Machine-learning estimates for possibly hypothetical materials (not first-principles results):

ML-r2SCAN+rVV10 gives Ga2RhNiSr2 [Ibam] an imaginary dielectric function ε_2 (interband only) at 1.5 eV of 19.2.
ML-DFT (r2SCAN) predicts that Ru9Sn12ZnYSr2 [I-42m] has an imaginary dielectric function ε_2 (interband only) at 1.5 eV of 16.8.
ML-DFT (r2SCAN) gives SnGa3Pt2Gd2 [Cm] an imaginary dielectric function ε_2 (interband only) at 1.5 eV of 26.3.
ML-DFT (r2SCAN) predicts that In2PtNi5 [Cmmm] has an imaginary dielectric function ε_2 (interband only) at 1.5 eV of 35.3.
ML-DFT (r2SCAN) gives Rh7Y4Ge6 [Im-3m] an imaginary dielectric function ε_2 (interband only) at 1.5 eV of 23.5.
ML-DFT (r2SCAN) predicts that V3CrC [C2/m] has an imaginary dielectric function ε_2 (interband only) at 1.5 eV of 34.9.
ML-DFT (r2SCAN) gives MgRu2Ge [P4/mmm] an imaginary dielectric function ε_2 (interband only) at 1.5 eV of 4.37.
ML-DFT (r2SCAN) predicts that Mo3Sn4Cu8Ta [P-6m2] has an imaginary dielectric function ε_2 (interband only) at 1.5 eV of 27.5.
ML-DFT (r2SCAN) predicts that Mo5TiGe2 [P-4m2] has an imaginary dielectric function ε_2 (interband only) at 1.5 eV of 35.9.
ML-r2SCAN+rVV10 predicts that ZrNbSe [I41md] has an imaginary dielectric function ε_2 (interband only) at 1.5 eV of 23.4.
ML-DFT (r2SCAN) predicts that Au2Cu3Te2 [C2/m] has an imaginary dielectric function ε_2 (interband only) at 1.5 eV of 18.2.
ML-r2SCAN+rVV10 gives Sn3Te2S [Immm] an imaginary dielectric function ε_2 (interband only) at 1.5 eV of 53.6.
ML-DFT (r2SCAN) predicts that Ta7Ca6N14 [R-3] has an imaginary dielectric function ε_2 (interband only) at 1.5 eV of 1.74.
ML-DFT (r2SCAN) gives MgPd9Sn2 [P4/mmm] an imaginary dielectric function ε_2 (interband only) at 1.5 eV of 36.2.
ML-DFT (r2SCAN) predicts that ordered Ba0.5Sr0.5Al [P4/mmm] has an imaginary dielectric function ε_2 (interband only) at 1.5 eV of 18.9.
ML-DFT (r2SCAN) gives CuPdAu [P4/nmm] an imaginary dielectric function ε_2 (interband only) at 1.5 eV of 20.9.